# Machine-learning estimates for real and hypothetical materials (not simulated directly)

## MgZn₂SnPN₅ (P2₁)
ML-r2SCAN shifted to the HSE06 gap results
energy at which direct absorption first reaches 10 per micrometre: 4.3 eV

## Ca₃Mn₁₀GeBiO₁₇ (C2/c)
ML-r2SCAN+U results
bulk modulus divided by modulus of rigidity: 2.6

## Hf₃Mo₂Si₃ (P6₃/mcm)
ML-r²SCAN results
imaginary part of the interband dielectric function at 1.5 eV: 27

## SmRh₂Bi₂ (P4/mbm)
ML-r²SCAN results
imaginary part of the interband dielectric function at 5 eV: 10

## ScInAl₂ (Cmcm)
ML-r²SCAN results
resistivity–mean free path product along the best axis: 14 ×10⁻¹⁶ Ω m²

## Ag₃TaS₄ (P-43m)
ML-r2SCAN and r2SCAN+rVV10 results
double refraction: 0.00

## BaAgSn₃ (Cmcm)
ML-r²SCAN results
imaginary part of the interband dielectric function at 1 eV: 23

## Y₃PtCu₂In₃ (P-62m)
ML-r²SCAN results
imaginary part of the interband dielectric function at 5 eV: 7.4